Estimates for ideal, clean interfaces

Compound; Theory; Remark; Work of separation [J/m²]
P42/mnm Ti2N(110) on top of Pbcn CaNb2O6(100); ML-predicted r2SCAN+rVV10; this method failed a lab check: work of separation; 1.6